Values estimated by a neural network for materials that may not exist (not simulated directly):

Compound  Symmetry  System  Functional  Result
ZnGe3Al8O16  P-4m2  (110) surface  ML-RPBE  adsorption energy of atomic nitrogen at the GGA-RPBE level 1.35 eV
triclinic TiPt3Sb5  P1, No. 1  (1 2 0) face  ML-DFT (r2SCAN)  r²SCAN adsorption energy of F -1.36 eV
La3InO6  Cmc21  (110) surface  ML-RPBE  adsorption energy of OH calculated with the RPBE functional 1.04 eV
Tl2ZnSiTe4  C2/m  (10-1) surface  an ML model of the study of adsorption in HSE06 (starting from r2SCAN's structures)  adsorption energy E_ads of S at the HSE06 level 0.54 eV
tetragonal NdMnIrSi2  I4mm, No. 107  (1 0 1) face  ML-RPBE  adsorption energy of atomic nitrogen at the GGA-RPBE level -0.64 eV
tetragonal Hf2YGe2  P4/mbm, No. 127  (2 1 1) face  an ML model of the study of adsorption in HSE06 (starting from r2SCAN's structures)  OH adsorption energy (HSE06) -2.65 eV
orthorhombic Na2Sc7Si7Pd15  Pnma, No. 62  (1 0 1) face  an ML model of the study of adsorption in HSE06 (starting from r2SCAN's structures)  adsorption energy E_ads of H at the HSE06 level -0.73 eV
orthorhombic MnIr2Sn3  Cmmm, No. 65  (1 5 1) face  an ML model of the study of adsorption in HSE06+D4 (starting from r2SCAN's structures)  H* adsorption energy ΔE_ads (hybrid DFT, HSE06+D4) -0.81 eV
KLa4In2N3  P21/m  (101) surface  an ML model of the study of adsorption in HSE06+D4 (starting from r2SCAN's structures)  HSE06-D4 adsorption energy of CO -1.52 eV
monoclinic Sc2AlMg3  Cm, No. 8  (2 0 -1) face  ML-RPBE  adsorption energy of atomic nitrogen at the GGA-RPBE level -1.98 eV
tetragonal Ti2As  I41/amd, No. 141  (1 0 1) face  an ML model of the study of adsorption in HSE06 (starting from r2SCAN's structures)  adsorption energy E_ads of F at the HSE06 level -2.77 eV
tetragonal TiVW4Re2  P-4m2, No. 115  (1 1 6) face  ML-DFT (r2SCAN)  ΔE_ads(NH2) at the r²SCAN level -1.53 eV
Ba2Ru3O8  C2/m  (111) surface  ML-DFT (r2SCAN)  r²SCAN adsorption energy of F -0.91 eV
orthorhombic CuAu14Sb  Amm2, No. 38  (1 0 2) face  ML-RPBE  adsorption energy of atomic oxygen at the GGA-RPBE level 1.82 eV
orthorhombic PrRhSn3  Cmmm, No. 65  (0 1 0) face  an ML model of the study of adsorption in HSE06 (starting from r2SCAN's structures)  HCOO adsorption energy (HSE06) -2.31 eV
tetragonal YSb2Co2  I4/mmm, No. 139  (0 0 1) face  ML-RPBE  adsorption energy of OH calculated with the RPBE functional -1.23 eV
rhombohedral Mg3Ni4  R-3, No. 148  (0001) face  ML-RPBE  adsorption energy of OH calculated with the RPBE functional -1.07 eV
orthorhombic La20Zn3Te2Se15  Pmmm, No. 47  (2 0 1) face  ML-BEEF-vdW, on RPBE's structures  O adsorption energy (BEEF-vdW) -2.13 eV
hexagonal LaPd4B  P6/mmm, No. 191  (10-11) face  ML-RPBE  adsorption energy of atomic hydrogen at the GGA-RPBE level -0.44 eV
BeAl4  I4/m  (001) surface  ML-DFT (r2SCAN)  r²SCAN adsorption energy of H -0.03 eV
tetragonal Al2SiTe  I-42d, No. 122  (1 1 0) face  an ML model of the study of adsorption in HSE06+D4 (starting from r2SCAN+rVV10's structures)  S* adsorption energy ΔE_ads (hybrid DFT, HSE06+D4) -1.07 eV
monoclinic PdSnTe4  P2/m, No. 10  (1 0 -1) face  an ML model of the study of adsorption in HSE06 (starting from r2SCAN's structures)  adsorption energy E_ads of H at the HSE06 level 0.23 eV
trigonal HfCrSn2  P-3m1, No. 164  (10-10) face  ML-DFT (r2SCAN)  r²SCAN adsorption energy of H -0.73 eV
Cs4ReO4  C2/m  (20-1) surface  ML-DFT (r2SCAN)  ΔE_ads(OOH) at the r²SCAN level 1.84 eV
InTe5  P2/m  (001) surface  ML-RPBE  adsorption energy of CH3 calculated with the RPBE functional 1.21 eV
hexagonal AlN3O9  P63/m, No. 176  (10-12) face  an ML model of the study of adsorption in HSE06 (starting from r2SCAN's structures)  adsorption energy E_ads of F at the HSE06 level 1.54 eV
monoclinic Sr2Ag2Al  C2/m, No. 12  (1 1 -2) face  an ML model of the study of adsorption in HSE06 (starting from r2SCAN's structures)  CO adsorption energy (HSE06) -0.97 eV
monoclinic Cd2Sn2SbAs3  C2, No. 5  (2 0 1) face  ML-RPBE  adsorption energy of atomic nitrogen at the GGA-RPBE level 1.56 eV
tetragonal CaRuGa  P4/nmm, No. 129  (1 0 2) face  an ML model of the study of adsorption in HSE06 (starting from r2SCAN's structures)  adsorption energy E_ads of H at the HSE06 level -1.03 eV
orthorhombic PdPt6Sb2  Immm, No. 71  (0 1 5) face  ML-DFT (r2SCAN)  r²SCAN adsorption energy of H -0.60 eV
cubic HfO (hafnium monoxide)  Fm-3m, No. 225  (1 1 1) face  an ML model of the study of adsorption in HSE06 (starting from r2SCAN's structures)  CO adsorption energy (HSE06) -2.32 eV
tetragonal YV7Zn7Ru14Au  P4/mmm, No. 123  (1 1 0) face  ML-RPBE  adsorption energy of CH3 calculated with the RPBE functional 0.30 eV